| Compound | Space group | System | Functional | Remark | Result |
|---|---|---|---|---|---|
| Cd<sub>2</sub>BiUS<sub>6</sub> | C2/m | - | ML-HSE06 | - | predicted energy gap 2.18 eV |
| NbZnTiRu<sub>3</sub> | P-3 | (10-10) facet | ML-r2SCAN | - | adsorption energy E<sub>ads</sub> of S at the r2SCAN level -2.98 eV |
| interface between Rh (111) and TaN (11−20) (ε-TaN type) | - | - | ML-r²SCAN+rVV10 | this method failed a lab check | ideal work of separation (W<sub>sep</sub>) 3.01 J/m2 |
| ZnBeSi<sub>2</sub>N<sub>4</sub> | I-4 | vacancy on the zinc sublattice (V<sub>Zn</sub>) | ML-HSE06 | further charges may be stable | acceptor ionization energy (0/-1) 1.35 eV |